Compound	Functional	Remark	Result
β-Al0.25Ga1.75O3/β-In0.5Ga1.5O3 on β-Al0.25In0.25Ga1.5O3(010)	an ML model of a dielectric-dependent hybrid + spin-orbit coupling	this method failed a lab check	valence band offset (β-Al₀.₂₅Ga₁.₇₅O₃ relative to β-In₀.₅Ga₁.₅O₃) 0.01 eV
SrTiO3/La0.5Bi0.5InO3 on CaZrO3(001)	an ML model of a dielectric-dependent hybrid + spin-orbit coupling	this method failed a lab check	valence band offset (SrTiO₃ relative to La₀.₅Bi₀.₅InO₃) -0.41 eV
interface of PbSnO₃ with Ba₀.₅Sr₀.₅Zr₀.₂₅Sn₀.₇₅O₃ on LaInO₃(001)	an ML model of a dielectric-dependent hybrid + spin-orbit coupling	this method failed a lab check	valence band offset (PbSnO₃ relative to Ba₀.₅Sr₀.₅Zr₀.₂₅Sn₀.₇₅O₃) 0.95 eV
interface of β-AlIn₀.₅Ga₀.₅O₃ with β-(Al₀.₇₅In₀.₂₅)₂O₃ on β-Ga₂O₃(−201)	an ML model of a dielectric-dependent hybrid + spin-orbit coupling	this method failed a lab check	valence band offset (β-AlIn₀.₅Ga₀.₅O₃ relative to β-Al₁.₅In₀.₅O₃) 0.29 eV